Machine-learning estimates, not calculations

4H-SiC, Ga_Si-N_Si pair; ML-HSE06; binding energy with the Fermi level at the valence band's top: 0.52 eV
alpha-Al2O3 [R-3c], Be in place of one Al atom beside B on the Al site; ML-predicted HSE06; reaction energy gain for B_Al(-2) + Be_Al(-1) → B_Al–Be_Al(-3): -0.49 eV
monoclinic HfO2, Ni_Hf-S_O complex; estimated HSE06 (remark: shallow levels aren't counted); +6/+4 thermodynamic level (from VBM): 0.49 eV
cubic Y2O3 [Ia-3], nearest-neighbour configuration of substitutional Fe on the Y site and one Fe atom in place of a host Y atom; estimated HSE06; binding energy (positive if they attract) (Fe_Y(-1) + Fe_Y(-1) → Fe_Y–Fe_Y(-2)): 0.15 eV
Sc2O3 [Ia-3], 0 state of interstitial S, bixbyite; estimated r2SCAN; energy barrier for diffusion (excluding formation): 1.37 eV
zinc-blende SiGe, complex of substitutional As on the Si sublattice and a Mn atom occupying a Si site, an ordered alloy; ML-predicted HSE06 (remark: shallow levels aren't counted); ε(+1/0) referenced to the valence band edge: 0.3 eV
germanium, N on Ge's site next to interstitial Cr; ML-estimated HSE06 (remark: shallow levels aren't counted); transition level below conduction band (+1/0): 0.38 eV
β-Si3N4, complex of the Al_Si substitutional defect and one La atom in place of a host Si atom at nearest-neighbour separation; ML-predicted HSE06 (remark: shallow levels aren't counted); +1/0 thermodynamic level (from VBM): 0.35 eV
GaAs [F-43m], vacancy-mediated Cl_As (V_As partner) carrying total charge -1, zinc-blende; ML-predicted r2SCAN; migration barrier: 2.72 eV
w-AlN, In_Al-Sc_Al pair; surrogate HSE06; neutral binding energy: -0.04 eV
hexagonal GaN, 1NN complex of C substituting for Ga with substitutional Y on the Ga site; ML-predicted HSE06; neutral binding energy: 0.75 eV
HfZrO4 [Pc], complex of Fe substituting for Hf and substitutional Ga on the Hf sublattice, an ordered alloy; ML-HSE06 (remark: shallow levels aren't counted); E(-2/-3) − E_VBM: 3.43 eV